crystal; method; remark; result
P63/mmc MoS2(0001) on Pm-3m BaZrO3(110); ML-r2SCAN+rVV10 with HSE06 band edges; -; electron barrier from BaZrO3 into MoS2 -1.71 eV
Pnnm OsAs2(010) on P3221 SiO2(10-10); ML-r2SCAN+rVV10 with HSE06 band edges; -; electron barrier from SiO2 into OsAs2 -3.52 eV
Fm-3m Cs2PbCl6(110) on P-4m2 AlInAs2(100) [zincblende (110)]; ML-r2SCAN+rVV10 with HSE06 band edges; -; electron barrier from AlInAs2 into Cs2PbCl6 -1.16 eV
Fd-3m C(111) on Fdd2 Au2O3(110); ML-r2SCAN+rVV10 with HSE06 band edges; -; electron barrier from Au2O3 into C 2.67 eV
film of I4/mmm Tb2O2Te (101) on P42/mnm SnO2 (110); ML-r2SCAN+rVV10 with HSE06 band edges; 4f levels left out; electron barrier from SnO2 into Tb2O2Te 2.24 eV
film of F-43m YNiBi (110) on P21/m ZrS3 (001); ML-r2SCAN+rVV10 with HSE06 band edges; -; electron barrier from ZrS3 into YNiBi -0.12 eV
film of Fm-3m Ba2MgWO6 (111) on I41/a CaMoO4 (001); ML-r2SCAN+rVV10 with HSE06 band edges; -; electron barrier from CaMoO4 into Ba2MgWO6 1.69 eV
film of P42/mnm GeO2 (100) on P63mc MgTe (10-10); ML-r2SCAN+rVV10 with HSE06 band edges; -; electron barrier from MgTe into GeO2 -2.42 eV
film of P4/nmm WO3 (001) on R-3m RbLaO2 (10-14); ML-r2SCAN+rVV10 with HSE06 band edges; -; electron barrier from RbLaO2 into WO3 -4.69 eV
film of Pmc21 AlInN2 (110) [wurtzite (10-10)] on I-42d CuInSe2 (101); ML-r2SCAN+rVV10 with HSE06 band edges; -; electron barrier from CuInSe2 into AlInN2 0.65 eV
film of R-3c LaAlO3 (10-14) on I4/mmm Ca4Sb2O (001); ML-r2SCAN+rVV10 with HSE06 band edges; -; electron barrier from Ca4Sb2O into LaAlO3 -0.01 eV
I-42d ZnSnSb2(101) on P63mc AlN(10-10); ML-r2SCAN+rVV10 with HSE06 band edges; -; electron barrier from AlN into ZnSnSb2 -2.48 eV
film of I-42d AgGaTe2 (103) on R-3 SbI3 (0001); ML-r2SCAN+rVV10 with HSE06 band edges; -; electron barrier from SbI3 into AgGaTe2 0.04 eV
film of R-3m NaScO2 (0001) on P42/mmc PtS (112); ML-r2SCAN+rVV10 with HSE06 band edges; -; electron barrier from PtS into NaScO2 4.28 eV
film of F-43m ZnSe (110) on R3m InSe (0001); ML-r2SCAN+rVV10 with HSE06 band edges; -; electron barrier from InSe into ZnSe 0.80 eV
film of P-3m1 CaMg2N2 (0001) on Pm-3m BaSnO3 (100), fit 2; ML-r2SCAN+rVV10 with HSE06 band edges; -; electron barrier from BaSnO3 into CaMg2N2 2.91 eV